Estimated by a model fitted to DFT

1. monoclinic HfO2 [P21/c], Li on Hf's site next to interstitial vanadium (V, which isn't a vacancy): ML-predicted HSE pair binding energy (energy released on pairing) for (Li_Hf–vanadium_i)⁺³ formed from Li_Hf⁰ + vanadium_i⁺³ 1.37 eV
2. θ-Al2O3, lanthanum replacing aluminum paired with gallium replacing aluminum: ML-predicted HSE (remark: shallow levels aren't counted) trap level Et − Ev (0/+1) 0.63 eV
3. 3C-SiC [F-43m], O_i migration, charge state -2: surrogate HSE migration barrier 2.95 eV
4. alpha-quartz SiO2 [P3221], Sc on Si's site next to interstitial O: ML-estimated HSE pair binding energy (energy released on pairing) for (Sc_Si–O_i)⁺¹ formed from Sc_Si⁰ + O_i⁺¹ 1.97 eV
5. ZrHfO4 [Pc], beryllium replacing zirconium paired with aluminum replacing hafnium, an ordered alloy: surrogate HSE (remark: shallow levels aren't counted) trap level Et − Ev (-3/-1) 1.77 eV
6. ZnGaInO4 [P2/m], silver replacing zinc paired with silver replacing zinc, an ordered alloy: ML-predicted HSE pair binding energy (energy released on pairing) for (Ag_Zn–Ag_Zn)⁰ formed from Ag_Zn⁰ + Ag_Zn⁰ 0.26 eV
7. zinc-blende SiGe [F-43m], Cu on Ge's site next to interstitial O, an ordered alloy: ML-estimated HSE pair binding energy (energy released on pairing) for (Cu_Ge–O_i)⁰ formed from Cu_Ge⁰ + O_i⁰ 0.67 eV
8. α-Ge, interstitial nitrogen atom paired with arsenic at a substitutional site: estimated HSE pair binding energy (energy released on pairing) for EF at the CBM 0.71 eV